formula & space group & theory & stiffness coefficient c11 [GPa] \\
\hline
Sm2Co7B3 & No. 191 & ML-r²SCAN & 299 \\
Sc4PbC2 & No. 166 & ML-r²SCAN & 206 \\
Sr3CuSb2O9 & Cmc21 & ML-r²SCAN & 246 \\
Ca3IrN3 & No. 63 & ML-r²SCAN & 171 \\
AuAlF3 & No. 12 & ML-r2SCAN+U+rVV10 & 143 \\
Cu5PAs & No. 123 & ML-r²SCAN & 201 \\
Pt5NiAu4 & No. 133 & ML-r²SCAN & 305 \\
HfCu2Sb3Au2 & No. 12 & ML-r²SCAN & 132 \\
Ba6Pt2AuN & No. 146 & ML-r²SCAN & 43 \\
Y4Ag2Pd & No. 166 & ML-r²SCAN & 96 \\
Ba3Mg2In3Ga17Au3 & No. 38 & ML-r²SCAN & 90 \\
Sc4AuAgGa2 & R-3m & ML-r²SCAN & 164 \\
Cs2Se2S5 & No. 15 & ML-r2SCAN+rVV10 & 21 \\
Ba2Mg3Al & No. 8 & ML-r²SCAN & 40 \\
Si15PH6F6 & No. 21 & ML-r2SCAN+rVV10 & 61 \\
BCo2 & Cmcm & ML-r²SCAN & 389 \\
YNi2Zn3 & No. 191 & ML-r²SCAN & 181 \\
LaRu2GeSi & I4mm & ML-r²SCAN & 248 \\
WPd2Pt3 & No. 65 & ML-r²SCAN & 367 \\
RbLaMgCl6 & No. 163 & ML-r2SCAN+rVV10 & 37 \\
V2Si3 & No. 63 & ML-r²SCAN & 345 \\
CeSc12 & No. 12 & ML-r²SCAN & 92 \\
Sc8PtAg2 & C2/m & ML-r²SCAN & 124 \\
Sr9Mn10Te6IrO43 & P-3m1 & ML-r2SCAN+U & 197 \\